Crystal; Space group; Case; Functional; Remark; Result
magnesium gold fluoride MgAu2F8; P-1; -; ML-r²SCAN+rVV10; -; density-of-states mass of conduction electrons 6.0 m_e
Pt3Zn2Al2 intermetallic; Pmm2; -; ML-r²SCAN; -; volume per atom 14.9 Å³/atom
nickel rhodium arsenide NiRhAs; P4/nmm; -; ML-r²SCAN; -; lattice vibrational free energy at 200 K 13.6 meV/atom
Y8TaNi7Te7S; I4/mmm; -; ML-r²SCAN; -; volume per atom 22.3 Å³/atom
Y4CuTeSe2; P6_3/mmc; -; ML-r²SCAN+rVV10; -; volume per atom 25.2 Å³/atom
Y4RuAu intermetallic; C2/c; -; ML-r²SCAN; -; imaginary part of the interband dielectric function at 3 eV 11.4
Tl2BeSiO4; I-42m; -; ML-r²SCAN shifted to the HSE06 gap + spin-orbit coupling; -; E_onset (direct absorption, α = 10/μm) 3.42 eV
RhTi3S5; P63mc; -; ML-r²SCAN+rVV10; -; D(EF) 0.508 per eV per atom
Hf2Zn2Sn; Cmmm; -; ML-r²SCAN; -; imaginary part of the interband dielectric function at 3 eV 16.1
NbAl2InP2Se2O16; P2/m; -; ML-GW (G0W0 from r²SCAN); -; predicted minimum vertical gap between the valence and conduction bands 5.79 eV
La2Ge4Al3; P2/m; -; ML-r²SCAN; -; D(EF) 0.277 per eV per atom
BaRhGa6 intermetallic; R32; -; ML-r²SCAN; -; elastic stiffness constant C12 50 GPa
Th8As3P4; C2/m; -; ML-r²SCAN+rVV10; -; ωp,max 3.45 eV
LaYBi2Rh6 intermetallic; Imma; -; ML-r²SCAN; -; quasi-static Q_LSPR (−ε1/ε2) at 633 nm 0.24
Ca4O3S; I-42m; -; ML-r²SCAN; -; longitudinal e_max 0.87 C/m2
LaBS3; Pna21; -; ML-r²SCAN+rVV10; -; E_CB2 − E_CB1 0.00 eV
Ce2TlRe2BI8O4; C2/m; -; ML-r²SCAN+rVV10; -; energy separation to the next valence band of the same spin 0.021 eV
chalcopyrite BeSiP2; -; Ca(Be) defect, in the growth that favours it most; ML-r²SCAN with HSE06 band edges; further charges may be stable; formation energy in the -1 charge state with the Fermi level at the valence band maximum 5.21 eV
TaPd5 intermetallic; P4/mmm; -; ML-r²SCAN; -; quasi-static Q_LSPR (−ε1/ε2) at 633 nm 0.08
cadmium vanadium oxide CdV2O4; I4_1/a; -; ML-r²SCAN+U; -; shear-wave speed cs 2.98 km/s
PdBe intermetallic; Pm-3m; -; ML-r²SCAN; -; absorption cross section per unit volume of a small sphere in water from 700 to 1350 nm 4.84 μm²/μm³
Ca4Ir2Zn3 intermetallic; C2/m; -; ML-r²SCAN; -; imaginary part of the interband dielectric function at 1.5 eV 16.9
La10Sn3Bi3 intermetallic; P-62m; -; ML-r²SCAN; -; imaginary part of the interband dielectric function at 0.75 eV 21.0
Dy2Co(SeO4)2(TeO3)2; P-1; at 300 K; ML-r²SCAN+U; -; percentage contribution of four-phonon processes to the scattering of heat-carrying phonons 22.1